# Learned estimates of DFT results for real and hypothetical materials (not first-principles results)

With ML-DD-RSH-CAM, we obtain for Ga on B's site in Ca2GaO2(BO3) (Ima2) (remark: further charges may be stable) a (+1/0) level relative to the valence band maximum of 1.8 eV. Calculations on a N_O center in Ba2 Ca1 O4 Sr1 (No. 10) with ML-r2SCAN with HSE06 band edges (remark: further charges may be stable) yield a (+1/0) level relative to the valence band maximum of 1.1 eV. With ML-r2SCAN+rVV10 with HSE06 band edges, we obtain for F on S's site in BS (R-3m) (remark: further charges may be stable) a (+1/0) level relative to the valence band maximum of 1.0 eV. With ML-hybrid DFT (HSE06), we obtain for a C_P center in P14 Sn1 Zn1 (No. 62) (remark: further charges may be stable) a (+1/0) level relative to the valence band maximum of 0.1 eV. Calculations on a S_F center in B8 F32 Ga7 Mn1 (No. 1) with ML-hybrid DFT (HSE06) (remark: further charges may be stable) yield a (+1/0) level relative to the valence band maximum of 0.9 eV. With ML-hybrid DFT (HSE06), we obtain for a H_i center in Ga1 O6 Sb1 Sr2 (No. 87) (remark: further charges may be stable) a (+1/0) level relative to the valence band maximum of 3.2 eV. Calculations on a Zr_Sm center in Sm1 Te6 Tl9 (No. 87) with ML-hybrid DFT (HSE06) (remark: further charges may be stable; 4f levels left out) yield a (+1/0) level relative to the valence band maximum of 0.6 eV. With ML-hybrid DFT (HSE06), we obtain for a Tm atom occupying a K lattice site in antiperovskite K3OI (remark: further charges may be stable; 4f levels left out) a (+1/0) level relative to the valence band maximum of 2.0 eV. With ML-hybrid DFT (HSE06), we obtain for interstitial H in AgCu3O2 (R-3m) (remark: further charges may be stable) a (+1/0) level relative to the valence band maximum of 1.3 eV. With ML-r2SCAN+rVV10 with HSE06 band edges, we obtain for a Cl_Se center in P1 S1 Se3 Y1 (No. 2) (remark: further charges may be stable) a (+1/0) level relative to the valence band maximum of 1.1 eV. Calculations on a Sn_Bi center in Bi1 Cl1 Gd1 O4 S1 Ta1 (No. 129) with ML-r2SCAN+rVV10 with HSE06 band edges (remark: further charges may be stable) yield a (+1/0) level relative to the valence band maximum of 0.9 eV. With ML-r2SCAN with HSE06 band edges, we obtain for Hf vacancy in HfSi3O8 (P-1) (remark: further charges may be stable) a (+1/0) level relative to the valence band maximum of 1.1 eV.